Machine-learning estimates, not calculations

With surrogate HSE, we obtain for $\mathrm{Fe_{i}}$-$\mathrm{Be_{Si}}$ in 4H-SiC in P6$_3$mc a binding energy E$_b$ for ($\mathrm{Be_{Si}}$–$\mathrm{Fe_{i}}$)′ formed from $\mathrm{Be_{Si}}$′′ + $\mathrm{Fe_{i}}^{•}$ (positive if bound) of 2.04 eV.